ML estimates (not calculations).

ML-DFT (r2SCAN) run on Am1 F10 Hg3 K1 (P2₁/c) finished: formation energy per atom = -2.45 eV atom⁻¹